Calculated results with some random noise added

Q: What does approximate DFT-HSE06 give for V_As-mediated Te_As diffusion in ordered zinc-blende In₀.₅Ga₀.₅As (doubly positive) (remark: The guest and the vacancy have formal charges of one sign, so they may repel, and be kept together only by the definition; In r2SCAN, at the highest saddle, a mostly filled level lies 0.22 eV above the host's conduction edge, so with that method's gap the defect may not hold this charge there)?
A: The ΔE_m for migration in the (0 0 1) plane is 2.38 eV.